ML-r2SCAN gives Rh5YAu6 (Cmmm) a compression modulus of 176 GPa.
ML-r2SCAN gives a neutral lanthanum-site vacancy (VLa) in LaTi$_{2}$Ge$_{20}$ (Fmm2) (at the La-rich extreme) a formation energy of 3.6 eV.
ML-r2SCAN gives the (001) surface of Zn2WO2Au2 (Pnma) a F adsorption energy (r2SCAN) of -0.4 eV.
ML-r2SCAN+rVV10 predicts that the (103) surface plane of BaPdAgSb$_{2}$ (P4/nmm) has a WF of 3.9 eV.